# Values estimated by a neural network for possibly hypothetical materials (not simulated directly)

## ScPdSb (F-43m, #216)
ML-r²SCAN + spin-orbit coupling results
spin splitting ΔEVB: 0.00 meV

## Cd2HgSe2I2 (C2/m, #12)
ML-r²SCAN + spin-orbit coupling results
spin splitting ΔEVB: 0.00 meV

## Ca2Se4O (P-1, #2)
ML-r²SCAN + spin-orbit coupling results
spin splitting ΔEVB: 0.00 meV

## Cd4Te3S (Pmn21, #31)
ML-r²SCAN + spin-orbit coupling results
spin splitting ΔEVB: 0.00 meV

## RbAsS3 (P21, #4)
ML-r²SCAN + spin-orbit coupling results
spin splitting ΔEVB: 14.88 meV

## Sr3Ca3Zr2Si4O18 (P21/c, #14)
ML-r²SCAN + spin-orbit coupling results
spin splitting ΔEVB: 0.00 meV

## Cs2AgScBr6 (R-3, #148)
ML-r²SCAN + spin-orbit coupling results
spin splitting ΔEVB: 0.00 meV

## Ba4MgNb10O30 (Imm2, #44)
ML-r²SCAN + spin-orbit coupling results
spin splitting ΔEVB: 0.04 meV

## C4H12N14O2 (P21/c, #14)
ML-r²SCAN + spin-orbit coupling results
spin splitting ΔEVB: 0.00 meV

## KBrF4 (Immm, #71)
ML-r²SCAN + spin-orbit coupling results
spin splitting ΔEVB: 0.00 meV

## NpRhS3F2 (P-1, #2)
ML-r²SCAN + spin-orbit coupling results
spin splitting ΔEVB: 0.00 meV

## Sc2SnO4 (Cmcm, #63)
ML-r²SCAN + spin-orbit coupling results
spin splitting ΔEVB: 0.00 meV

## C10H9Pd (P21/c, #14)
ML-r²SCAN + spin-orbit coupling results
spin splitting ΔEVB: 0.00 meV

## TlAl(CO3)2 (R-3, #148)
ML-r²SCAN + spin-orbit coupling results
spin splitting ΔEVB: 0.00 meV

## LiAgTc2O8 (P-3m1)
ML-r²SCAN + spin-orbit coupling results
spin splitting ΔEVB: 0.00 meV

## Ti2NiPdSi2 (Pm, #6)
ML-r²SCAN + spin-orbit coupling results
spin splitting ΔEVB: 0.11 meV

## CsKSn2Sb2 (P3m1)
ML-r²SCAN + spin-orbit coupling results
spin splitting ΔEVB: 96.79 meV

## Sn3GeSe4S4 (P21)
ML-r²SCAN + spin-orbit coupling results
spin splitting ΔEVB: 4.30 meV

## Y12SnGe4S28 (P1)
ML-r²SCAN + spin-orbit coupling results
spin splitting ΔEVB: 5.05 meV

## BaSrCaBr6 (P-31c, #163)
ML-r²SCAN + spin-orbit coupling results
spin splitting ΔEVB: 0.00 meV

## C4H4IN3 (Cmce, #64)
ML-r²SCAN + spin-orbit coupling results
spin splitting ΔEVB: 0.00 meV

## CdIn2Si2S2O12 (R-3m)
ML-r²SCAN + spin-orbit coupling results
spin splitting ΔEVB: 0.00 meV

## Na3Sr2PaSe6 (C2/m)
ML-r²SCAN + spin-orbit coupling results
spin splitting ΔEVB: 0.00 meV

## C11H9N3O2Se (P21, #4)
ML-r²SCAN + spin-orbit coupling results
spin splitting ΔEVB: 0.09 meV

## Li2CdHBr5 (Cmc21, #36)
ML-r²SCAN + spin-orbit coupling results
spin splitting ΔEVB: 1.13 meV

## BaHfSe2S (Pnma, #62)
ML-r²SCAN + spin-orbit coupling results
spin splitting ΔEVB: 0.00 meV

## La4TlAg3Se8O30 (P21/c, #14)
ML-r²SCAN + spin-orbit coupling results
spin splitting ΔEVB: 0.00 meV

## RbSrSn2AsO8 (P21/c, #14)
ML-r²SCAN + spin-orbit coupling results
spin splitting ΔEVB: 0.00 meV

## In2GeSe4 (Pnma, #62)
ML-r²SCAN + spin-orbit coupling results
spin splitting ΔEVB: 0.00 meV

## O2HgS2I2 (C2/m, #12)
ML-r²SCAN + spin-orbit coupling results
spin splitting ΔEVB: 0.00 meV

## K5Ca5I6Br9 (Cmce)
ML-r²SCAN + spin-orbit coupling results
spin splitting ΔEVB: 0.00 meV

## KAgHfTe3 (P21/m, #11)
ML-r²SCAN + spin-orbit coupling results
spin splitting ΔEVB: 0.00 meV